Estimated by a model fitted to DFT

## As (0001) (R3̄m)/BaMg₂Bi₂ (0001) (P3̄m1) interface
estimated r2SCAN+rVV10 results
remark: this method failed a lab check: work of separation
interface separation energy: 0.47 J/m^2

## Y₆WO₁₂ (101̄1) (R3̄)/LaSF (001) (P4/nmm) interface
estimated r2SCAN+rVV10 results
interface separation energy: 1.08 J/m^2

## Pd₃S (001) (Cmcm)/AuSn (101̄1) (P6₃/mmc) interface
estimated r2SCAN+rVV10 results
interface separation energy: 2.57 J/m^2

## TaAs (001) (I4₁md)/ZrGe₂ (010) (Cmcm) interface
estimated r2SCAN+rVV10 results
interface separation energy: 4.59 J/m^2